Surrogate-model predictions

[ML-predicted HSE06 hybrid DFT] monoclinic HfO2 (P21/c), Y on Hf's site next to interstitial N (remark: shallow levels aren't counted): transition level above valence band (+3/+2) = 0.11 eV